Estimated by a model fitted to DFT

Q: What does ML-estimated r²SCAN give for Au hopping between interstitial positions in zinc-blende GaSb (charge state -1)?
A: The migration barrier is 0.61 eV.

Q: What does estimated r²SCAN give for Au hopping between interstitial positions in zinc-blende TeZn (charge state -1)?
A: The migration barrier is 0.66 eV.

Task: estimate the ML-estimated HSE result for As hopping between interstitial positions in zircon-type O<sub>4</sub>SiZr (charge state +1).
Answer: migration barrier 0.58 eV

Q: What does surrogate r²SCAN give for I hopping between interstitial positions in rock-salt MgO (charge state -1)?
A: The migration barrier is 1.69 eV.

Task: estimate the estimated HSE result for C hopping between interstitial positions in tetragonal O<sub>2</sub>Zr (charge state 0).
Answer: migration barrier 1.82 eV

Q: What does ML-predicted r²SCAN give for Cu-vacancy-assisted migration of Cu-site F in fcc Cu?
A: The migration barrier is 0.7 eV.

Task: estimate the estimated r²SCAN result for Si-vacancy-assisted migration of Si-site Mn in 3C-CSi (charge state -1).
Answer: migration barrier 4.34 eV

Q: What does estimated r²SCAN give for C-vacancy-assisted migration of C-site vanadium in diamond-cubic C (charge state 0)?
A: The migration barrier is 6.73 eV.

Task: estimate the ML-predicted r²SCAN result for Sb hopping between interstitial positions in diamond-cubic Ge (charge state 0).
Answer: migration barrier 0.71 eV

Q: What does ML-estimated r²SCAN give for Si-vacancy-assisted migration of Si-site Sb in diamond-cubic Si (charge state +2)?
A: The migration barrier is 1.6 eV.

Q: What does surrogate r²SCAN give for As migration by the interstitial mechanism in WSe2 in P63/mmc (bulk 2H, charge +1)?
A: The migration barrier is 0.97 eV.

Q: What does estimated HSE give for Nb hopping between interstitial positions in ordered crystalline GaInO<sub>4</sub>Zn (charge state +1)?
A: The migration barrier is 1.06 eV.

Q: What does ML-estimated HSE give for Sr hopping between interstitial positions in rhombohedral LiO<sub>3</sub>Ta (charge state +2)?
A: The migration barrier is 1.92 eV.

Q: What does ML-predicted r²SCAN give for O-vacancy-assisted migration of O-site Si in rutile O<sub>2</sub>Ti (charge state 0)?
A: The migration barrier is 1.96 eV.

Task: estimate the ML-predicted HSE result for O-vacancy-assisted migration of O-site Cl in bixbyite O<sub>3</sub>Sc<sub>2</sub> (charge state +1).
Answer: migration barrier 3.08 eV

Task: estimate the ML-predicted r²SCAN result for Br migration by the vacancy mechanism in HfO2 in Pca21 (polar orthorhombic, on O's site, paired with a vacancy of O, charge +3).
Answer: migration barrier 1.8 eV